All results below come from a machine-learned surrogate that estimates what the named method would give; none is a calculation or measurement. Some random noise has been added.

With the ML-predicted HSE06 functional, the interstitial trapping energy for the defect in diamond-cubic germanium (Fd-3m) made by adding one Li atom in an interstitial position to a dopant-vacancy complex of composition Ga4V (remark: all defects neutral) works out to 1.2 eV.
Using ML-predicted HSE06, we find that the binding energy E_b (positive means attraction) for neutral pair from neutral constituents for a S_{i}-Hf_{i} pair in Ge is about 1.1 eV.
For the Co interstitial at the junction of Na and Si(110) (remark: an idealized interface), ML-predicted r2SCAN gives the interface segregation energy (lowest-energy interface site minus semiconductor bulk site) as about -1.7 eV.
Checked the ML-predicted HSE06 binding energy Eb (positive means attraction) for neutral defects for a niobium-for-germanium substitution next to interstitial zinc in zinc-blende Si0.5Ge0.5 (chemically ordered alloy) and got 1.2 eV.
What does ML-predicted HSE06 give for the pair binding energy (> 0 is attractive) for neutral pair from neutral constituents of a nearest-neighbor Sr_Zn–P_O pair in wurtzite zinc(II) oxide (No. 186)? -0.87 eV.
For the binding energy (positive if they attract) (between neutral defects) of an iron interstitial defect paired with a tantalum interstitial defect (Fe_i–Ta_i) in Si, ML-predicted HSE06 yields 1.4 eV.
System: a nitrogen-on-phosphorus substitution paired with a molybdenum interstitial in zinc-blende InP (#216); functional: ML-predicted HSE06; binding energy (positive if they attract) (between neutral defects): 1.28 eV.
Note on the Ni(111)/scheelite-structured SrMoO₄(001) interface with 9.5e14 F atoms per square centimetre (remark: not checked against measurements): relaxed separation work with ML-predicted r2SCAN is 0.5 J m⁻².
Within ML-predicted HSE06, the full dissociation energy (cost of separating the cluster into a vacancy and individual dopants, all neutral) for a cluster of two Ga and two P substituted next to a vacancy in germanium (Ge) comes to about 3.9 eV.
